Machine-learning estimates, not calculations

ML-estimated r2SCAN meta-GGA predicts that Pd interstitial migration in tetragonal SnO (q = 0) has a migration barrier of 0.73 eV. ML-estimated HSE06 hybrid DFT gives a Be_i-Ge_Si pair in 4H-SiC a pair binding energy (energy cost of separating the pair) for Fermi energy at mid-gap of 0.14 eV. ML-predicted HSE06 hybrid DFT predicts that Cl on N's site next to Mo on B's site in h-BN (space group P63/mmc) (remark: shallow levels aren't counted) has a transition level ε(0/−) measured from the VBM of 4.83 eV. ML-estimated HSE06 hybrid DFT gives Sn on Hf's site next to interstitial H in monoclinic HfO2 (space group P21/c) a pair binding energy (energy cost of separating the pair) for Fermi energy at the conduction band edge of -0.14 eV.